Machine-learning estimates, not calculations

We ran surrogate r2SCAN on the -1 state of As_C–V_C pair in SiC (4H) and found that its kinetic barrier to long-range diffusion is 3.8 eV.
We ran ML-HSE06 on O-site I with an adjacent O vacancy in the +1 charge state in ZnO (wurtzite) and found that its migration barrier is 2.91 eV.
We ran surrogate HSE06 on C on N moving with a neighbouring V_N carrying total charge 0 in Si3N4 (P63/m) (β-phase) and found that its energy barrier for diffusion (excluding formation) is 5.08 eV.
When Pt atom at an interstitial site [+1] in MgO (Fm-3m) (rock-salt) is calculated with ML-HSE06, the migration barrier is 0.68 eV.
We ran surrogate r2SCAN on the +4 state of Sn in interstitial configuration in CaF2 (fluorite-type) and found that its migration barrier is 2.8 eV.
When vacancy-assisted In on Zr sites (with V_Zr) [-5] in tetragonal ZrO2 is calculated with ML-HSE06, the diffusion barrier is 2.81 eV.
When Pd atom at an interstitial site [+1] in polar orthorhombic HfO2 is calculated with surrogate r2SCAN, the migration enthalpy is 1.72 eV.
When interstitially diffusing Pd in the +2 charge state in zinc-blende GaP is calculated with ML-estimated r2SCAN, the migration energy is 0.8 eV.
We ran estimated r2SCAN on interstitial Si atoms, q = +2 in bulk 2H-WS2 and found that its energy barrier for diffusion (excluding formation) is 1.29 eV.
When interstitial F in charge state -1 in CdTe (zinc-blende) is calculated with estimated HSE06, the hopping barrier for long-range diffusion is 0.91 eV.
When Mn_i [+1] in zinc-blende ZnTe is calculated with estimated r2SCAN, the migration energy is 0.62 eV.
When Ti interstitial in the +3 charge state in bixbyite In2O3 is calculated with ML-r2SCAN, the migration enthalpy is 1.31 eV.